Approximate values from a learned model

Within ML-r2SCAN+U, WLi2Ba3Se6O24 [P-1] is found to have an estimated band gap of 3.04 eV.
the Y-Sc-Mg compound Y3Sc2Mg2 [Cmmm] was studied in ML-DFT-r2SCAN, where its estimated band gap equals 0.00 eV.
SrY2Cu2O6 [I4/mmm] was studied in ML-r2SCAN+U, where its estimated band gap equals 1.29 eV.
Al2GeAs2S2 [P-42m] was studied in ML-r2SCAN+rVV10, where its estimated band gap equals 0.60 eV.
Mg11As4Se5 [R-3m] was studied in ML-DFT-r2SCAN, where its estimated band gap equals 1.56 eV.
BaMnS2 (barium manganese sulfide) [P-3m1] was studied in ML-DFT-r2SCAN, where its estimated band gap equals 1.69 eV.
Sr3ScN3 (strontium scandium nitride) [I4132] was studied in ML-DFT-r2SCAN, where its estimated band gap equals 1.35 eV.
Within ML-DFT-r2SCAN, the Ca-Mn-Mg compound CaMn2Mg8 [C2/m] is found to have an estimated band gap of 0.00 eV.
Within ML-DFT-r2SCAN, Ag3Ta8La4KSe28 [P-4] is found to have an estimated band gap of 1.20 eV.
Au6Pd6Tl2Sc3Ca6 [Pmmm] was studied in ML-DFT-PBEsol, where its estimated band gap equals 0.00 eV.
MnCr4NiSb4As [R3] was studied in ML-DFT-r2SCAN, where its estimated band gap equals 0.00 eV.
Within ML-r2SCAN+rVV10, CuMnInSe3 [Cm] is found to have an estimated band gap of 0.57 eV.